These calculated values have been blurred a little, so none is exact.

The approximate r²SCAN+rVV10 with HSE06 band edges functional places the valence band offset of the bottom layer with respect to the top layer for the 2D heterostructure phosphorene/MoSSe (remark: this method failed a lab check: barrier for holes) at about -0.60 eV.
When a boron–arsenic divacancy (V(B)–V(As)) in cubic boron arsenide (No. 216) (remark: v_As–v_B(-1) can rearrange into a lower defect; v_As–v_B(-2) can rearrange into a lower defect; v_As–v_B can rearrange into a lower defect) is treated with approximate r2SCAN, the (-/2-) defect level above the top of the valence band is 0.75 eV.
Q: What is the approximate r2SCAN work of separation W_sep without relaxation for the amorphous Al2O3/largely disordered Mg3Mo interface (remark: a learned potential made the glass)? A: 2.46 J/m^2.
As for an interstitial fluorine atom at the interface of In0.5Ga0.5As grown on (001)-oriented InP (sheet concentration of 1.43×10¹⁴ atoms/cm²), the segregation energy E_seg from the InP interior with approximate HSE06 comes out at about -0.19 eV.
At the approximate r2SCAN level, the ΔE (substituting for Al in AlN atomic layer 2, relative to the main interface site) for Zn incorporated on Al or Ga sites at the AlN/GaN(0001) heterojunction interface (sheet concentration of 2.85×10¹⁴ atoms/cm²) is 0.09 eV.
In approximate PBE0, the (3+/+) defect level above the top of the valence band associated with the Sc–S complex (Sc(Hf)–S(O)) in monoclinic hafnia (No. 14) (remark: a level of S_O–Sc_Hf may be missing) is 1.7 eV.
The ideal work of separation (unrelaxed) that approximate r²SCAN+rVV10 assigns to 1L-MoS2 supported on TiTe2 is 0.3 J/m^2.
Approximate r²SCAN+rVV10 with HSE06 band edges predicts the barrier height ΦBn for the P6/mmm VB2(10-11)/Pbca ZnSb(001) interface (remark: this method failed a lab check: a barrier's change between two metals on one substrate) to be 0.5 eV.
When Sb migration by the interstitial mechanism in SiC (P63mc, 4H, charge +3) is treated with approximate r2SCAN, the upper bound to the energy barrier for migration in three dimensions is 4.12 eV.
Within approximate r2SCAN, the E_mig for 3D diffusion for Be migration by the interstitial mechanism in CaF2 (Fm-3m, fluorite-type, charge +2) comes to about 0.95 eV.
Property: solute–vacancy binding energy Eb (Eb > 0 for attraction); system: vacancy-assisted diffusion of substitutional Mn on Ag sites in fcc silver (No. 225); approximate r2SCAN value: about -0.01 eV.
The short answer is that the approximate r²SCAN with HSE06 band edges barrier height ΦBn for ErSb on top of Si(001) (remark: this method failed its lab check; 4f levels left out) is about 0.5 eV.
Result for Cr(i) migration in diamond-cubic carbon (No. 227, q=0) (remark: At the highest saddle the closed shell isn't the lowest electronic state), approximate HSE06 level, E_mig for 3D diffusion: 3.18 eV.
For reference, the approximate r²SCAN+rVV10 work of separation per unit area for P4/mmm MnIr(112) on a Cmc21 Bi2SiO5(110) substrate (remark: this method failed a lab check: work of separation) is 1.90 J/m^2.
